CrGe2AsS2O2(31-1) (Cm, #8), from the bulk band edges | ML-r2SCAN | ionisation energy 5.64 eV
Ba2AuO2Br (R-3m, #166) | ML-r²SCAN+rVV10 | electron effective mass m* 0.87 mₑ
Ba3Li3AcPu2S9 (P21/c) | ML-r2SCAN | predicted band gap 0.74 eV
double-layer Sb2S2Se | ML-r²SCAN+rVV10 (remark: this method failed a lab check) | interfacial work of separation 0.297 J m⁻²
La3YRu8 (R3m, #160), La and Y on each other's sites, charge: 0 | ML-r2SCAN | site-exchange energy for two neighboring atoms -0.33 eV
1L-PtS2 in contact with Hf(0001) | ML-r²SCAN+rVV10 | work of adhesion W_adh for rigid separation 4.92 J m⁻²
Na3BrCl2 (P-3m1, #164) | ML-r²SCAN+rVV10 (remark: without LO-TO splitting) | highest-frequency Γ mode without LO–TO splitting 230 cm-1
V2CrNi5O12 (P1) | ML-r²SCAN+U and HSE06 | optical dielectric constant 5.54